- AlP0.5As0.5/GaP0.25As0.75, pseudomorphic on GaAs(001): ML-HSE06 with spin–orbit coupling (remark: this method failed a lab check) hole barrier from the first layer into the second -0.68 eV
- ZnS0.625Se0.125Te0.25/Al0.25Ga0.75As0.375P0.625, pseudomorphic on GaAs(001): ML-HSE06 with spin–orbit coupling (remark: this method failed a lab check) hole barrier from the first layer into the second -0.37 eV
- Ge/AlSb, pseudomorphic on Si0.59Ge0.41(001): ML-HSE06 with spin–orbit coupling (remark: this method failed a lab check) hole barrier from the first layer into the second 0.00 eV
- GaSb0.625P0.375/Ga0.0625In0.9375As, pseudomorphic on InAs(001): ML-HSE06 with spin–orbit coupling (remark: this method failed a lab check) hole barrier from the first layer into the second 0.46 eV
- GaSb0.25As0.75/In0.125Ga0.875As0.5P0.5, pseudomorphic on GaAs(001): ML-HSE06 with spin–orbit coupling (remark: this method failed a lab check) hole barrier from the first layer into the second 0.57 eV
- Ga0.6875In0.3125As/InP, pseudomorphic on InP(110): ML-HSE06 with spin–orbit coupling (remark: this method failed a lab check) hole barrier from the first layer into the second 0.51 eV
- AlAs0.625Sb0.375/Si0.4375Ge0.5625 on GaAs(001): ML-HSE06 with spin–orbit coupling (remark: this method failed a lab check) hole barrier from the first layer into the second -0.18 eV
- Ga0.25In0.75As/Al0.3125Ga0.6875P0.6875Sb0.3125, pseudomorphic on InP(001): ML-HSE06 with spin–orbit coupling (remark: this method failed a lab check) hole barrier from the first layer into the second -0.08 eV
- CdSe0.3125S0.6875/Zn0.3125Cd0.625Mg0.0625S, pseudomorphic on Ge0.90625Sn0.09375(110): ML-HSE06 with spin–orbit coupling (remark: this method failed a lab check) hole barrier from the first layer into the second 0.42 eV
- CdSe0.125S0.875/Al0.75In0.25As, pseudomorphic on InP(001): ML-HSE06 with spin–orbit coupling (remark: this method failed a lab check) hole barrier from the first layer into the second -1.04 eV
- GaSb/Al0.375Ga0.625N on In0.0625Al0.9375N(0001): ML-HSE06 with spin–orbit coupling (remark: this method failed a lab check) hole barrier from the first layer into the second 2.36 eV
- ZnTe0.5625S0.4375/ZnS0.5Se0.375Te0.125, pseudomorphic on GaAs0.5P0.5(110): ML-HSE06 with spin–orbit coupling (remark: this method failed a lab check) hole barrier from the first layer into the second 0.67 eV
- In0.1875Al0.6875Ga0.125N/Ga0.625In0.375N, pseudomorphic on GaN(0001): ML-HSE06 with spin–orbit coupling (remark: this method failed a lab check) hole barrier from the first layer into the second -0.63 eV
- In0.8125Ga0.1875As0.9375P0.0625/In0.8125Ga0.1875As0.75P0.25, pseudomorphic on GaSb(001): ML-HSE06 with spin–orbit coupling (remark: this method failed a lab check) hole barrier from the first layer into the second 0.03 eV
- Ga0.125Al0.875P/Ga0.4375Al0.5625P, pseudomorphic on GaAs(110): ML-HSE06 with spin–orbit coupling (remark: this method failed a lab check) hole barrier from the first layer into the second -0.18 eV
- Si0.75Ge0.25/Si0.8125Ge0.1875 on Si0.25Ge0.75(001): ML-HSE06 with spin–orbit coupling (remark: this method failed a lab check) hole barrier from the first layer into the second 0.03 eV